None of the values below was calculated or measured; each is a machine-learned estimate of what the named method would yield. Some random noise has been added.

Note on an interface holding 8.8e14 atoms/cm² of F between CuAu(101) and NaF(001) (rock salt structure) (remark: this method failed a lab check: a work of adhesion's change between two substrates): relaxed work of separation with surrogate r2SCAN+rVV10 is 0.50 J/m2.
According to surrogate r2SCAN, the interfacial segregation energy (energy at the preferred interface site, taking the semiconductor interior as zero) for one Ga atom in place of a host Si atom at the interface between PtGe2 and Si(110) (remark: an idealized interface) equals about -0.8 eV.
The surrogate HSE06 result for the binding energy (drop in energy from two distant neutral defects to one neutral pair) of a defect pair in monolayer MoS2 with the B adatom next to one P atom in place of a host S atom is 2.50 eV.
This section concerns the Sb-on-Si substitution placed at the Li-on-Si(001) interface (remark: an idealized interface), whose best-site segregation energy (interface minus semiconductor interior) in surrogate r2SCAN is -2.66 eV.
For the segregation energy (best interface site versus semiconductor bulk, negative values favour pile-up) for the Al interstitial located at the SiGe(110)/RhGe boundary (remark: an idealized interface), the surrogate r2SCAN value is -2.37 eV.
The short answer is that the surrogate r2SCAN segregation energy per dopant atom for a single Sc interstitial located at the Si(111)/ReSi (relaxed from COD 4124670) boundary (remark: an idealized interface) is -2.1 eV.
Estimated complex binding energy (sum of the two neutral formation energies minus that of the neutral pair) for a complex of a single Na atom replacing W and the S interstitial at nearest-neighbour separation in WS2 (P63/mmc) (surrogate HSE06): 1.4 eV.
As for the nearest-neighbour configuration of Hf substituting for Ce and one Nb atom in place of a host Ce atom in CeO2, the neutral-pair binding energy (positive when the pair is more stable than its separate neutral parts) with surrogate HSE06 comes out at 1.13 eV.
